Estimated by a model fitted to DFT

formula	functional	remark	interfacial work of separation [J/m²]
cubic YMg(100)/α-Ti3SiC2(0001) interface	ML-predicted r2SCAN+rVV10	-	3.5
P6/mmm LaCu2(10-10) on I41/amd Mo2N(101)	ML-predicted r2SCAN+rVV10	-	4.05
CsCl-type SmRh(111)/cubic LaPt2(111) interface	ML-predicted r2SCAN+rVV10	-	3
Fm-3m LaSb(100) on P21/c Ba3P14(010)	ML-predicted r2SCAN+rVV10	this method failed a lab check: work of separation	0.56